{"formula": "Hf4Zr5ZnIn", "sg": "C2/m", "xc": "ML-DFT-r2SCAN", "imaginary dielectric function ε2 (interband only) at 5 eV": 7.8}
{"formula": "ThReRu4", "sg": "Cmmm", "xc": "ML-DFT-r2SCAN", "imaginary dielectric function ε2 (interband only) at 5 eV": 12}
{"formula": "TaCoAu4", "sg": "P4/mmm", "xc": "ML-DFT-r2SCAN", "imaginary dielectric function ε2 (interband only) at 5 eV": 7.5}
{"formula": "SrBi2Pt3", "sg": "P6/mmm", "xc": "ML-DFT-r2SCAN", "imaginary dielectric function ε2 (interband only) at 5 eV": 7.3}
{"formula": "Ca2Ta9Al9Ga3Pd3", "sg": "P3m1", "xc": "ML-DFT-r2SCAN", "imaginary dielectric function ε2 (interband only) at 5 eV": 9}
{"formula": "La2Pd2Sb", "sg": "P4/mbm", "xc": "ML-DFT-r2SCAN", "imaginary dielectric function ε2 (interband only) at 5 eV": 8.2}
{"formula": "CdTi6S8", "sg": "R-3", "xc": "ML-DFT-r2SCAN", "imaginary dielectric function ε2 (interband only) at 5 eV": 8.0}
{"formula": "Mg3Au4Al4", "sg": "Immm", "xc": "ML-DFT-r2SCAN", "imaginary dielectric function ε2 (interband only) at 5 eV": 3.8}
{"formula": "Mo2Rh", "sg": "P2_1/m", "xc": "ML-DFT-r2SCAN", "imaginary dielectric function ε2 (interband only) at 5 eV": 14}
{"formula": "VAs2", "sg": "C2/m", "xc": "ML-DFT-r2SCAN", "imaginary dielectric function ε2 (interband only) at 5 eV": 16}
{"formula": "Mg8Zn2In", "sg": "Immm", "xc": "ML-DFT-r2SCAN", "imaginary dielectric function ε2 (interband only) at 5 eV": 1.1}
{"formula": "O3CoZn8", "sg": "R3m", "xc": "ML-DFT-r2SCAN", "imaginary dielectric function ε2 (interband only) at 5 eV": 6.1}
{"formula": "ZnTb6Sb2", "sg": "P-62m", "xc": "ML-r2SCAN+rVV10", "imaginary dielectric function ε2 (interband only) at 5 eV": 8.1}
{"formula": "NiV3Se8", "sg": "C2/m", "xc": "ML-r2SCAN+rVV10", "imaginary dielectric function ε2 (interband only) at 5 eV": 6.9}
{"formula": "Sr3Ir4Sn4", "sg": "I-43m", "xc": "ML-DFT-r2SCAN", "imaginary dielectric function ε2 (interband only) at 5 eV": 7.4}
{"formula": "Ca2Zn3Ga3Sn", "sg": "I4mm", "xc": "ML-DFT-r2SCAN", "imaginary dielectric function ε2 (interband only) at 5 eV": 5.2}